Machine-learning estimates, not calculations

compound	symmetry	system	method	remark	result
4H-SiC	P63mc	S on C's site next to interstitial Ni	surrogate HSE06 hybrid DFT	-	association energy for S(C)^{0} + Ni(i)^{0} ⇌ (S(C)–Ni(i))^{0} (positive means attraction) 1.01 eV
monoclinic HfO2	P21/c, no. 14	carbon–lithium complex (C(i)–Li(i))	ML-HSE06 hybrid DFT	shallow levels aren't counted	(+/-) defect level above the top of the valence band 3.25 eV